Surrogate-model predictions

According to ML-estimated HSE, Cuᵢ–Oᵢ in corundum (Al₂O₃) has a pair binding energy for Fermi energy at the valence band edge (energy released on pairing) of -0.92 eV.